C15H12BrNO2S (P-1) was studied in ML-r2SCAN+rVV10, where its electron effective mass equals 7.3 m_0.

monoclinic MnRuF₆ (C2/m, monoclinic) was studied in ML-r2SCAN meta-GGA, where its electron effective mass equals 16.0 m_0.